Machine-learning estimates, not calculations

compound & space group & system & method & remark & transition level for 0/-1 relative to the VBM [eV] \\
\hline
4H-SiC & P63mc & nearest-neighbor pair of a F atom at an interstitial site and Cu substituting for Si & estimated HSE06 & shallow levels aren't counted & 1.28 \\